Estimated by a model fitted to DFT

At the estimated r2SCAN level, mobile interstitial Br in charge state +1 in zinc-blende ZnSe shows a migration enthalpy of 0.68 eV. According to ML-estimated r2SCAN, vacancy-assisted Br on O sites (with V_O) with charge +3 in TiO2 (rutile) has a migration barrier of 1.85 eV. According to surrogate r2SCAN, Ni migration by the vacancy mechanism in GaSb (F-43m) (zinc-blende, on Ga's site, paired with a vacancy of Ga, charge 0) has a migration barrier of 1.48 eV. At the ML-r2SCAN level, substitutional Cd on the Al sublattice diffusing with a Al vacancy in charge state -4 in Al2O3 (θ-phase) shows an energy barrier for diffusion (excluding formation) of 2.51 eV. According to surrogate r2SCAN, the -3 state of Cu on Zn moving with a neighbouring V_Zn in zinc-blende ZnS has a diffusion barrier of 1.33 eV. According to ML-estimated HSE06, interstitially diffusing Cr carrying total charge 0 in zinc-blende GaAs has a rate-limiting migration barrier of 0.51 eV. According to estimated r2SCAN, Sr_Mg bound to a nearest-neighbour Mg vacancy [-2] in MgO (Fm-3m) (rock-salt) has a migration barrier of 2.56 eV. At the surrogate r2SCAN level, the La_B–V_B complex in charge state +3 in BAs (zinc-blende) shows a migration barrier of 3.85 eV. According to ML-predicted r2SCAN, the +1 state of the Ru interstitial in Si (Fd-3m) (diamond-cubic) has a migration barrier of 0.99 eV. According to ML-predicted r2SCAN, Cl_O–V_O pair [+1] in zircon, ZrSiO4 has a migration barrier of 4.07 eV. According to surrogate DFT-r2SCAN, vanadium migration by the interstitial mechanism in Ga2O3 (C2/m) (β-phase, charge +2) has a migration barrier of 0.96 eV. According to ML-estimated HSE06, mobile interstitial Br [-1] in SiO2 (α-quartz) has a hopping barrier for long-range diffusion of 0.25 eV. At the estimated r2SCAN level, Cu migration by the interstitial mechanism in Y3Al5O12 (Ia-3d) (garnet, charge 0) shows a migration barrier of 0.33 eV. According to ML-estimated r2SCAN, Si(As) diffusing via V(As) in charge state 0 in InGaAs2 (P-4m2) (ordered zinc-blende) has a migration barrier of 2.34 eV. At the ML-estimated r2SCAN level, migration of interstitial N in In2O3 (Ia-3) (bixbyite, charge -1) shows an energy barrier for diffusion (excluding formation) of 1.82 eV. According to surrogate HSE06, the Cd interstitial in charge state 0 in InP (zinc-blende) has a migration enthalpy of 0.86 eV. At the estimated HSE06 level, B interstitial [-1] in ZnO (wurtzite) shows a migration barrier of 1.42 eV. According to ML-DFT-r2SCAN, migration of the vanadium interstitial in monoclinic ZrO2 (P2_1/c, no. 14) (+5 charge state) has a migration barrier of 2.01 eV. At the ML-r2SCAN level, interstitial phosphorus diffusion in CdTe (F-43m) (zinc-blende, charge +1) shows a hopping barrier for long-range diffusion of 0.59 eV. According to ML-predicted HSE06, the +2 state of C in interstitial configuration in hafnon, HfSiO4 has an energy barrier for diffusion (excluding formation) of 1.79 eV. At the ML-estimated HSE06 level, Zr(i) in the 0 charge state in bixbyite Sc2O3 shows a migration barrier of 1.96 eV. At the ML-predicted r2SCAN level, Ca migration by the vacancy mechanism in Ta (Im-3m) (bcc, on Ta's site, paired with a vacancy of Ta) shows an activation energy for migration of 1.12 eV. According to ML-predicted r2SCAN, diffusing Ag interstitials [0] in C (diamond-cubic) has a migration enthalpy of 1.92 eV. At the surrogate r2SCAN level, Si-site Fe with an adjacent Si vacancy [+2] in 4H-SiC shows a migration barrier of 5.57 eV. At the estimated r2SCAN level, Ti-site Re with an adjacent Ti vacancy in TiSi2 (Fddd) (C54) shows a rate-limiting migration barrier of 4.72 eV. According to ML-estimated r2SCAN, Pd interstitial with charge +2 in YF3 (Pnma) (orthorhombic) has a migration energy of 1.82 eV. According to ML-HSE06, Hf_Be with a neighbouring V_Be in charge state 0 in BeO (P63mc) (wurtzite) has a long-range migration barrier of 2.49 eV. According to ML-estimated r2SCAN, O_Ni bound to a nearest-neighbour Ni vacancy in NiSi2 (Fm-3m) (fluorite-type) has a migration barrier of 2.88 eV. According to estimated r2SCAN, Mo_int with charge +4 in GaN (P63mc) (wurtzite) has a migration barrier of 1.7 eV. According to ML-predicted r2SCAN, Te hopping via vacancies in AlN (P63mc) (wurtzite, on N's site, paired with a vacancy of N, charge -2) has a migration barrier of 5.05 eV. At the ML-estimated HSE06 level, the -2 state of Si_P with a neighbouring V_P in zinc-blende GaP shows a migration barrier of 2.89 eV. At the estimated r2SCAN level, migration of interstitial F in Au (Fm-3m) (fcc) shows a kinetic barrier to long-range diffusion of 0.41 eV.